Surrogate-model predictions

compound, theory, remark, work of interfacial separation [J/m2]
anti-Ruddlesden–Popper Ca4Bi2O(001)/trigonal Ho2O2Se(0001) stack, ML-estimated r²SCAN+rVV10, -, 0.6
cubic Fe4N(111)/c-BN(111)A stack, ML-estimated r²SCAN+rVV10, this method failed a lab check: work of separation, 5
perovskite CaSnO3(010)/cubic ZnSe(100) stack, ML-estimated r²SCAN+rVV10, -, 1.25
orthorhombic Hf3AlN(001)/monoclinic MoO2(100) stack, ML-estimated r²SCAN+rVV10, -, 2.81